Surrogate-model predictions

baddeleyite-type HfO2, interstitial Cr next to interstitial Li by estimated HSE06 (remark: shallow levels aren't counted) → ε(+5/+4) − E_V 0.97 eV
HfZrO4 (Pc), interstitial C beside Li on the Hf site, an ordered alloy by estimated HSE06 (remark: shallow levels aren't counted) → ε(-1/-2) referenced to the valence band edge 3.83 eV
zinc-blende InP, Li on In's site next to O on P's site by surrogate HSE06 (remark: shallow levels aren't counted) → transition level above valence band (0/-1) 0.13 eV
monoclinic ZrO2, complex of indium at a zirconium site and lanthanum substituting for zirconium by surrogate HSE06 (remark: shallow levels aren't counted) → transition level above valence band (0/-2) 1.31 eV
w-AlN, C on N's site next to Sn on Al's site by ML-estimated HSE06 (remark: shallow levels aren't counted) → transition level above valence band (+1/0) 0.91 eV
diamond-cubic Ge, substitutional Ti on the Ge site in the first coordination shell of Ba at a site normally held by Ge by estimated HSE06 (remark: shallow levels aren't counted) → E(0/-1) − E_VBM 0.65 eV
2H-WSe2 (P63/mmc), one Ta atom in place of a host W atom as a nearest neighbour of one C atom in place of a host Se atom by ML-predicted HSE06 (remark: shallow levels aren't counted) → -1/-2 charge-state transition energy above the VBM 1.09 eV
diamond, Al_C-Ga_C pair by surrogate HSE06 (remark: shallow levels aren't counted) → (-1/-2) level measured from the valence band maximum 4.55 eV